Compound	Symmetry	Functional	Interband ε_2 at 3 eV
Y8Ge5Te	I-4	ML-r2SCAN meta-GGA	10.7
Nb2Rh4Zn3	P-3m1	ML-r2SCAN meta-GGA	25.3
Sr2ZnNi8Sb4As3	C2/m	ML-r2SCAN meta-GGA	9.0
LaNiRuC2	Fmm2	ML-r2SCAN meta-GGA	13.0
Mg6Fe2In	Immm	ML-r2SCAN meta-GGA	10.7
FeAgGa2	P4/mmm	ML-r2SCAN meta-GGA	16.7
InCo7Sn2Se8O2	R-3m	ML-r2SCAN meta-GGA	11.5
Ce2Dy18YPd3W3	P-3m1	ML-r2SCAN meta-GGA	11.5
CaMg2IrGa	P4/mmm	ML-r2SCAN meta-GGA	11.7
Cu3Zn4	C2/m	ML-r2SCAN meta-GGA	13.7
Y2Rh4GaSi3	P-4m2	ML-r2SCAN meta-GGA	10.3
AlNbThFe	F-43m	ML-r2SCAN meta-GGA	19.1
Rh2AuBi2	P4/mbm	ML-r2SCAN meta-GGA	16.3
Sc3Zn8GaRuAu5	P-4m2	ML-r2SCAN meta-GGA	13.7
Pt3Mg5	Cmmm	ML-r2SCAN meta-GGA	8.7
TaRe2Rh3	P2/c	ML-r2SCAN meta-GGA	28.3